Predictions of a model fitted to DFT for materials that may not exist (not first-principles results)

With ML-r2SCAN+rVV10 with HSE06 band edges, we obtain for a cubic Ir(111) contact to tetragonal FeF2(001) (remark: this method failed a lab check) an electron injection barrier of 2.4 eV.
With ML-r2SCAN+rVV10 with HSE06 band edges, we obtain for a cubic Cu3Au(111) contact to tetragonal MgF2(101) (remark: this method failed a lab check) an electron injection barrier of 3.6 eV.
With ML-r2SCAN+rVV10 with HSE06 band edges, we obtain for P4/mbm Hf3Si2(111) on Fm-3m AgCl(100) (remark: this method failed a lab check) an electron injection barrier of 0.4 eV.
With ML-r2SCAN+rVV10 with HSE06 band edges, we obtain for a rhombohedral PdCoO2(01-12) contact to trigonal TiS2(0001) (remark: this method failed a lab check) an electron injection barrier of 0.2 eV.
With ML-r2SCAN+rVV10 with HSE06 band edges, we obtain for a cubic Co(111) contact to trigonal Ba5Nb4O15(0001) (remark: this method failed a lab check) an electron injection barrier of 0.5 eV.
With ML-r2SCAN+rVV10 with HSE06 band edges, we obtain for a hexagonal SrPd5(0001) contact to cubic RbI(100) (remark: this method failed a lab check) an electron injection barrier of 1.7 eV.
With ML-r2SCAN+rVV10 with HSE06 band edges, we obtain for a tetragonal TiAlN2(001) [rock salt (100)] contact to monoclinic Sr2B2O5(001) (remark: this method failed a lab check) an electron injection barrier of 0.7 eV.
With ML-r2SCAN+rVV10 with HSE06 band edges, we obtain for P4/mbm V3B2(110) on Pnma BaCl2(001) (remark: this method failed a lab check) an electron injection barrier of 1.4 eV.
Calculations on a cubic ZrIr3(111) contact to cubic BaZrO3(100) with ML-r2SCAN+rVV10 with HSE06 band edges (remark: this method failed a lab check) yield an electron injection barrier of 1.4 eV.
With ML-r2SCAN+rVV10 with HSE06 band edges, we obtain for a cubic NiSi2(111) contact to hexagonal Al5C3N(0001) (remark: this method failed a lab check) an electron injection barrier of 0.7 eV.
Calculations on R-3m Bi4Se3(0001) on Fm-3m PbF2(111), fit 2 with ML-r2SCAN+rVV10 with HSE06 band edges (remark: this method failed a lab check) yield an electron injection barrier of 2.3 eV.
Calculations on a cubic TiN(100) contact to monoclinic BaBiO3(010) with ML-r2SCAN+rVV10 with HSE06 band edges (remark: this method failed a lab check) yield an electron injection barrier of -0.2 eV.
Calculations on a tetragonal HfSiS(001) contact to orthorhombic Bi2Al4O9(100), lattice match 3 with ML-r2SCAN+rVV10 with HSE06 band edges (remark: this method failed a lab check) yield an electron injection barrier of 2.8 eV.
Calculations on a hexagonal Zr(10-11) contact to CaSnN2(101) [I-42d] with ML-r2SCAN+rVV10 with HSE06 band edges (remark: this method failed a lab check) yield an electron injection barrier of 0.1 eV.
With ML-r2SCAN+rVV10 with HSE06 band edges, we obtain for R-3m Sb(0001) on R-3 MgTiO3(0001) (remark: this method failed a lab check) an electron injection barrier of 2.7 eV.
Calculations on P63/mmc TaS2(0001) on Fm-3m AgBr(100) with ML-r2SCAN+rVV10 with HSE06 band edges (remark: this method failed a lab check) yield an electron injection barrier of 1.7 eV.